Surrogate-model predictions

Within ML-estimated HSE06, the Hf self-interstitial paired with a substitutional La impurity at the Hf site in orthorhombic HfO2 (Pca21, no. 29) (remark: shallow levels aren't counted) is found to have a (-/2-) defect level above the top of the valence band of 5.25 eV.

Cu on Ce's site next to I on O's site in ceria (CeO2) (Fm-3m) was studied in ML-predicted HSE06, where its pairing energy (> 0 is attractive) for Cu(Ce)^{•} + I(O)^{•••} → (Cu(Ce)–I(O))^{••••} equals 2.87 eV.

A substitutional Si impurity at the Sn site paired with a substitutional F impurity at the O site in rutile SnO2 (P42/mnm, no. 136) was studied in surrogate HSE06, where its pairing energy (> 0 is attractive) for Fermi energy at the conduction band edge equals 0.43 eV.

A substitutional As impurity at the N site paired with a substitutional As impurity at the Al site in w-AlN was studied in ML-estimated HSE06 (remark: shallow levels aren't counted), where its (0/2-) defect level above the top of the valence band equals 4.9 eV.

Within surrogate HSE06, K at an interstitial site paired with a substitutional Y impurity at the Ge site in argutite (GeO2) (remark: shallow levels aren't counted) is found to have a (+/0) defect level above the top of the valence band of 0.37 eV.

An O vacancy paired with a substitutional Sn impurity at the Si site in low quartz (SiO2) was studied in ML-estimated HSE06, where its pairing energy (> 0 is attractive) for Sn(Si)′ + V(O)′ → (Sn(Si)–V(O))′′ equals 2.14 eV.

Within ML-estimated HSE06, a substitutional Y impurity at the Al site paired with a substitutional Fe impurity at the Al site in corundum (Al2O3) is found to have a pairing energy (> 0 is attractive) for Fe(Al)′′ + Y(Al)^{×} → (Fe(Al)–Y(Al))′′ of 0.42 eV.

A substitutional Si impurity at the Zn site paired with a substitutional F impurity at the O site in wurtzite ZnO was studied in surrogate HSE06, where its pairing energy (> 0 is attractive) for Fermi energy at mid-gap equals -1.35 eV.

Within ML-r2SCAN, Ti-vacancy-assisted migration of Ti-site Re in C54 TiSi2 is found to have a migration barrier of 4.87 eV.

Within estimated HSE06, N at an interstitial site paired with a substitutional B impurity at the C site in 4H-SiC is found to have a pairing energy (> 0 is attractive) for B(C)^{•} + N(i)^{••} → (B(C)–N(i))^{•••} of 3.52 eV.

Within ML-predicted r2SCAN, interstitial Sc (Sc(i)) diffusion in monoclinic ZrO2 (+1 charge state) is found to have a migration barrier of 2.27 eV.

A substitutional S dopant paired with a substitutional Ag dopant in diamond cubic Si was studied in ML-predicted HSE06, where its pairing energy (> 0 is attractive) for Fermi energy at the valence band edge equals 1.26 eV.

A substitutional C impurity at the S site paired with a substitutional Al impurity at the Mo site in 2H-MoS2 (P63/mmc, no. 194) was studied in estimated HSE06, where its pairing energy (> 0 is attractive) for Al(Mo)′′ + C(S)′ → (Al(Mo)–C(S))′′′ equals -0.17 eV.

Within estimated HSE06, a substitutional Se impurity at the As site paired with a substitutional Hf impurity at the Ga site in cubic GaAs is found to have a pairing energy (> 0 is attractive) for neutral pair from neutral constituents of 0.14 eV.

A substitutional Se impurity at the N site paired with a substitutional Nb impurity at the Ga site in α-GaN was studied in estimated HSE06 (remark: shallow levels aren't counted), where its (2+/+) defect level below the bottom of the conduction band equals 1.28 eV.

Within estimated HSE06, Au migration by the interstitial mechanism in BeO (P63mc) (wurtzite, charge +1) is found to have a migration barrier of 0.79 eV.

Within surrogate r2SCAN, N migration by the interstitial mechanism in Y3Al5O12 (Ia-3d) (garnet, charge -3) is found to have a migration barrier of 1.71 eV.

A substitutional Na impurity at the Ga site paired with a substitutional F impurity at the As site in CuAu-I ordered In0.5Ga0.5As (an ordered alloy) was studied in ML-estimated HSE06, where its pairing energy (> 0 is attractive) for F(As)^{••} + Na(Ga)′′ → (F(As)–Na(Ga))^{×} equals 2.41 eV.

Within surrogate HSE06, Mn at an interstitial site paired with H at an interstitial site in monoclinic Ga2O3 is found to have a pairing energy (> 0 is attractive) for H(i)^{•} + Mn(i)^{•} → (H(i)–Mn(i))^{••} of -0.11 eV.

Within estimated HSE06, a substitutional Sc impurity at the Zr site paired with a substitutional La impurity at the Zr site in monoclinic ordered Hf0.5Zr0.5O2 (Pc, no. 7) (an ordered alloy) (remark: shallow levels aren't counted) is found to have a (0/2-) defect level below the bottom of the conduction band of 4.3 eV.

A substitutional Zr impurity at the Sn site paired with a substitutional W impurity at the Sn site in romarchite (SnO) was studied in surrogate HSE06 (remark: shallow levels aren't counted), where its (+/0) defect level above the top of the valence band equals 0.52 eV.

Within ML-predicted HSE06, H at an interstitial site paired with Cu at an interstitial site in zinc blende InP (remark: shallow levels aren't counted) is found to have a (2+/0) defect level above the top of the valence band of 0.8 eV.

Within ML-predicted HSE06, C on Ge's site next to Ru on Ge's site in diamond-cubic Ge (Fd-3m) is found to have a pairing energy (> 0 is attractive) for C(Ge)^{×} + Ru(Ge)^{•} → (C(Ge)–Ru(Ge))^{•} of 0.29 eV.

Within surrogate HSE06, an O-on-Ga antisite paired with a substitutional Al impurity at the In site in monoclinic ZnGaInO4 (P2/m, no. 10) (an ordered alloy) is found to have a pairing energy (> 0 is attractive) for Al(In)^{×} + O(Ga)^{×} → (Al(In)–O(Ga))^{×} of 0.25 eV.

In on O's site next to interstitial O in bixbyite In2O3 (Ia-3) was studied in surrogate HSE06, where its pairing energy (> 0 is attractive) for neutral pair from neutral constituents equals 2.72 eV.

Within estimated HSE06, a substitutional Lu impurity at the Si site paired with a substitutional B impurity at the Si site in zinc blende Si0.5Ge0.5 (an ordered alloy) (remark: shallow levels aren't counted) is found to have an acceptor ionization energy (0/-) of 0.28 eV.

Within surrogate HSE06, interstitial Co next to interstitial Na in cubic Y2O3 (Ia-3) is found to have a pairing energy (> 0 is attractive) for Co(i)^{••} + Na(i)^{•} → (Co(i)–Na(i))^{•••} of -0.49 eV.

Within ML-HSE06, Br on Te's site next to F on Te's site in ZnTe (F-43m) is found to have a pairing energy (> 0 is attractive) for neutral pair from neutral constituents of 1.6 eV.

Within surrogate HSE06, a Si vacancy paired with a substitutional Ti impurity at the Zr site in tetragonal ZrSiO4 (I41/amd, no. 141) (remark: shallow levels aren't counted) is found to have a (+/0) defect level above the top of the valence band of 0.5 eV.

Ta migration by the interstitial mechanism in TiO2 (P42/mnm) (rutile, charge +5) was studied in ML-predicted HSE06, where its migration barrier equals 1.35 eV.